Properties predicted by machine learning for known or invented materials.

We ran ML-r²SCAN on Y₆CrGe [C2/m, no. 12] and found that its ΔE_f is -0.17 eV/atom.